| compound | symmetry | system | method | remark | result |
|---|---|---|---|---|---|
| Er3In20As6 | Fm-3m | - | ML-r2SCAN | 4f levels left out | predicted band-gap energy 0.00 eV |
| Li8Ta2O9 | P-1 | Mo substitutional on Ta, under the most favorable growth conditions for the defect | ML-r²SCAN with HSE06 band edges | further charges may be stable | formation energy (EF = Eg/2) -0.28 eV |
| BaCuSbH | P4/nmm | - | ML-r²SCAN+rVV10 | - | enthalpy of formation -0.58 eV per atom |
| tetragonal bismuth oxyiodide (001)/cubic zinc gallate (110) heterojunction | - | - | ML-r²SCAN+rVV10 with HSE06 band edges | - | valence band offset (BiOI relative to ZnGa2O4) 1.15 eV |
| Sr2Si3O8 | P2_1/c | - | ML-r2SCAN | - | bulk modulus B0 69 GPa |
| CsK2TlVO3F3 | I4mm | - | ML-r2SCAN | - | ε∞ (r2SCAN) 3.01 |
| Li2SrGeTe4 | I-42m | - | ML-HSE06+D3 | - | predicted band-gap energy 0.80 eV |
| interface between CuPd(110) and wurtzite-structured aluminum nitride (11−20) | - | - | ML-r²SCAN+rVV10 with HSE06 band edges | - | electron Schottky barrier 3.30 eV |
| Sr2As3O9I | P-3 | - | ML-r²SCAN+rVV10 | - | hole eff. mass 2.01 m_0 |
| Ac2Y2MoWO12 | P312 | - | ML-HSE06 with spin-orbit coupling | - | predicted band-gap energy 3.76 eV |
| SnGeTe4 | Cmc2_1 | - | ML-r²SCAN and r²SCAN+rVV10 | - | optical dielectric constant 15.6 |
| AgScS2 | Cc | Sc and Ag on each other's sites, charge: 0 | ML-r²SCAN+rVV10 | - | swap energy ΔE_swap for two nearby atoms 1.79 eV |
| LaGaO3 | Pnma | Fe on Ga's site | ML-r²SCAN with HSE06 band edges | further charges may be stable | (+1/0) thermodynamic transition level above the valence band edge 1.47 eV |
| Ba3YInS6 | R-3c | - | ML-r²SCAN+rVV10 | - | effective mass of electrons 0.62 m_0 |
| SrGeAs2(110) surface | I-42d | - | ML-r²SCAN+rVV10 | - | valence band maximum below the vacuum level 4.02 eV |
| P21/c SrNb2O6(010) on P-4m2 AlGaAs2(100) [zincblende (110)] | - | - | ML-r²SCAN+rVV10 | this method failed a lab check | W_sep 0.89 J/m² |
| Ba2Gd2S5 | P2_1/m | vacancy on the S sublattice | ML-HSE06 | further charges may be stable | (+1/0) thermodynamic transition level above the valence band edge 2.44 eV |
| BaAl2S4 | Pnma | - | ML-r2SCAN | without LO-TO splitting | highest Γ-point phonon frequency 509 cm⁻¹ |
| HfZrZn2O6 | Ima2 | - | ML-GW (G0W0 from r²SCAN) | - | predicted band-gap energy 4.98 eV |
| 2L-TaPtTe5 | - | - | ML-r²SCAN+rVV10 | this method failed a lab check | work of separation W_sep 0.348 J/m² |
| hexagonal tungsten bronze-type AlF3 | - | Ni substitutional on Al, under the most favorable growth conditions for the defect | ML-r²SCAN with HSE06 band edges | further charges may be stable | formation energy (EF = Eg/2) -0.09 eV |
| La7Hf5Mn7Ge2Sb16 | P-3m1 | - | ML-r2SCAN | - | predicted band-gap energy 0.00 eV |
| Pr2Ta5GeRu6N5 | P1 | - | ML-r2SCAN | - | enthalpy of formation -0.93 eV per atom |
| zirconium disulfide monolayer/tungsten disilicide (110) interface | - | - | ML-r²SCAN+rVV10 | - | unrelaxed work of adhesion 1.03 J/m² |
| Mg(0001) on SrO-ended SrTiO3(001) (cubic perovskite structure) | - | - | ML-r²SCAN+rVV10 | this method failed a lab check | W_sep 0.73 J/m² |
| β′-TaRu(101) on hexagonal niobium nitride (10-10) | - | - | ML-r²SCAN+rVV10 | this method failed a lab check | W_sep 3.75 J/m² |
| SbOBr(20-1) surface | C2/m | - | ML-r²SCAN+rVV10 | - | valence band maximum below the vacuum level 6.42 eV |
| Al7Ge2P7 | R3m | - | ML-r²SCAN+rVV10 | - | predicted band-gap energy 0.53 eV |
| ThTiGe2O8 | I-4m2 | - | ML-r2SCAN | - | effective mass of electrons 9.1 m_0 |
| SnGe3Bi3PtRh6 | R3m | - | ML-r2SCAN | - | plasma frequency ωp 4.32 eV |
| MgSnTeO6 | P42nm | Mg migration by the vacancy mechanism, charge: 2, path: the easiest | ML-r²SCAN on a learned potential's paths | - | migration energy ΔEm 3.04 eV |
| a-Al19Ge13.9Ti3.6O63.5 | - | - | an ML model of a learned potential | - | density 3.36 g cm⁻³ |